crystal & theory & valence offset (film less substrate) [eV] \\
\hline
rhombohedral Bi2GeTe4(0001)/trigonal TiS2(0001) heterostructure & ML-r2SCAN+rVV10 with HSE06 band edges & 0.26 \\
chalcopyrite MgGeP2(110)/hexagonal WSe2(0001) heterostructure & ML-r2SCAN+rVV10 with HSE06 band edges & -0.54 \\
tetragonal AgYTe2(100)/cubic SiC2N4(100) heterostructure, lattice match 2 & ML-r2SCAN+rVV10 with HSE06 band edges & 2.28 \\
orthorhombic Ca3AsN(100)/tetragonal CuGaS2(101) heterostructure, lattice match 2 & ML-r2SCAN+rVV10 with HSE06 band edges & 1.16 \\
monoclinic SrBi2O4(100)/monoclinic Ta2O5(100) heterostructure & ML-r2SCAN+rVV10 with HSE06 band edges & 1.06 \\
Pmn21 Cu3PSe4(010) on P-43m Cu3TaTe4(110) & ML-r2SCAN+rVV10 with HSE06 band edges & -0.23 \\
trigonal BaMg2Sb2(0001)/α-CdP2(100) heterostructure & ML-r2SCAN+rVV10 with HSE06 band edges & 0.42 \\
F-43m BP(110) on P4mm BaTiO3(100), fit 2 & ML-r2SCAN+rVV10 with HSE06 band edges & 2.08 \\